1. Ba3Sc2MoO9 (space group P-3m1): ML-DD-r²SCANH with spin-orbit coupling DD-r²SCANH direct–fundamental gap difference Eg,dir − Eg 0.03 eV
2. ZrTa2O7 (space group C2/m): ML-DD-r²SCANH with spin-orbit coupling DD-r²SCANH direct–fundamental gap difference Eg,dir − Eg 0.18 eV
3. LiAlGeSe4 (space group I-4): ML-DD-r²SCANH with spin-orbit coupling DD-r²SCANH direct–fundamental gap difference Eg,dir − Eg 0.39 eV
4. BaZn(GeN2)2 (space group Pbca): ML-DD-r²SCANH with spin-orbit coupling DD-r²SCANH direct–fundamental gap difference Eg,dir − Eg 0.00 eV
5. Na2MnGeS4 (space group I-42m): ML-DD-r²SCANH with spin-orbit coupling DD-r²SCANH direct–fundamental gap difference Eg,dir − Eg 0.03 eV
6. TiSO4 (space group C2/c): ML-DD-r²SCANH with spin-orbit coupling DD-r²SCANH direct–fundamental gap difference Eg,dir − Eg 0.05 eV
7. LiMo3Re3Te8 (space group R3): ML-DD-r²SCANH with spin-orbit coupling DD-r²SCANH direct–fundamental gap difference Eg,dir − Eg 0.07 eV
8. AuAlTe2 (space group P-1): ML-DD-r²SCANH with spin-orbit coupling DD-r²SCANH direct–fundamental gap difference Eg,dir − Eg 0.15 eV
9. HfGeS4 (space group I41/amd): ML-DD-r²SCANH with spin-orbit coupling DD-r²SCANH direct–fundamental gap difference Eg,dir − Eg 0.03 eV
10. Bi2W3O10(TeO3)2 (space group C2/c): ML-DD-r²SCANH with spin-orbit coupling DD-r²SCANH direct–fundamental gap difference Eg,dir − Eg 0.05 eV
11. (NH4)2Rb3In4TaF22 (space group P1): ML-DD-r²SCANH with spin-orbit coupling DD-r²SCANH direct–fundamental gap difference Eg,dir − Eg 0.00 eV
12. MgZnIn4Se8 (space group I-4): ML-DD-r²SCANH with spin-orbit coupling DD-r²SCANH direct–fundamental gap difference Eg,dir − Eg 0.00 eV
13. SrCaBN2F (space group Pnma): ML-DD-r²SCANH with spin-orbit coupling DD-r²SCANH direct–fundamental gap difference Eg,dir − Eg 0.03 eV
14. ZnPtMoO6 (space group P312): ML-DD-r²SCANH with spin-orbit coupling DD-r²SCANH direct–fundamental gap difference Eg,dir − Eg 0.10 eV
15. AgGa5Se8 (space group P-42m): ML-DD-r²SCANH with spin-orbit coupling DD-r²SCANH direct–fundamental gap difference Eg,dir − Eg 0.01 eV
16. BeGd2Se4 (space group I-4): ML-DD-r²SCANH with spin-orbit coupling DD-r²SCANH direct–fundamental gap difference Eg,dir − Eg 0.02 eV
17. NaLiS2O7 (space group P-1): ML-DD-r²SCANH DD-r²SCANH direct–fundamental gap difference Eg,dir − Eg 0.04 eV
18. PSbO4 (space group Pna21): ML-DD-r²SCANH with spin-orbit coupling DD-r²SCANH direct–fundamental gap difference Eg,dir − Eg 0.09 eV
19. SrSn(PO4)2 (space group C2/m): ML-DD-r²SCANH with spin-orbit coupling DD-r²SCANH direct–fundamental gap difference Eg,dir − Eg 0.23 eV
20. K2LiGaP2 (space group Ibam): ML-DD-r²SCANH DD-r²SCANH direct–fundamental gap difference Eg,dir − Eg 0.24 eV
21. Zr4TaNbGa2O16 (space group P21/c): ML-DD-r²SCANH with spin-orbit coupling DD-r²SCANH direct–fundamental gap difference Eg,dir − Eg 0.03 eV
22. PbGa4O7 (space group Pmn2_1): ML-DD-r²SCANH with spin-orbit coupling DD-r²SCANH direct–fundamental gap difference Eg,dir − Eg 0.23 eV
23. LiPbGaF6 (space group P-31c): ML-DD-r²SCANH with spin-orbit coupling DD-r²SCANH direct–fundamental gap difference Eg,dir − Eg 0.05 eV
24. Zn3Si2O7 (space group Cmc2_1): ML-DD-r²SCANH with spin-orbit coupling DD-r²SCANH direct–fundamental gap difference Eg,dir − Eg 0.02 eV
25. sodium yttrium oxide (space group R-3m): ML-DD-r²SCANH with spin-orbit coupling DD-r²SCANH direct–fundamental gap difference Eg,dir − Eg 0.05 eV
26. CsAg3Te2 (space group C2/m): ML-DD-r²SCANH with spin-orbit coupling DD-r²SCANH direct–fundamental gap difference Eg,dir − Eg 0.02 eV
27. Li2CdSiSe4 (space group Pmn2_1): ML-DD-r²SCANH with spin-orbit coupling DD-r²SCANH direct–fundamental gap difference Eg,dir − Eg 0.00 eV
28. Tl2Ca2S5 (space group C2/c): ML-DD-r²SCANH with spin-orbit coupling DD-r²SCANH direct–fundamental gap difference Eg,dir − Eg 0.02 eV
29. Na2CuP4O12 (space group C2/c): ML-DD-r²SCANH DD-r²SCANH direct–fundamental gap difference Eg,dir − Eg 0.02 eV
30. Ca6Cd3GeMoSe14 (space group P2_1): ML-DD-r²SCANH with spin-orbit coupling DD-r²SCANH direct–fundamental gap difference Eg,dir − Eg 0.02 eV
31. MnBa2O3 (space group Pnma): ML-DD-r²SCANH with spin-orbit coupling DD-r²SCANH direct–fundamental gap difference Eg,dir − Eg 0.03 eV
32. NaIrO2 (space group Cc): ML-DD-r²SCANH with spin-orbit coupling DD-r²SCANH direct–fundamental gap difference Eg,dir − Eg 0.04 eV